Properties predicted by machine learning for known or invented materials.

* a-Sc₀.₃₇Al₀.₃₂Ta₀.₃₁O₁.₈₁: ML-r²SCAN+rVV10 (remark: a learned potential made the glass) formation energy relative to the pure elements -3.36 eV atom⁻¹
* Ag₄NiSi₂S₇ (P1, triclinic), evaluated at temperature T = 300 K: ML-r2SCAN κ_lat without phonon-isotope scattering 0.48 W/(m·K)
* CaBi₂O₂F₄ (I4/mmm, tetragonal), (001) surface plane: ML-r2SCAN VBM depth below vacuum 6.54 eV
* amorphous Ge25S68As7: ML-r2SCAN (remark: a learned potential made the glass) static relative permittivity εr 5.98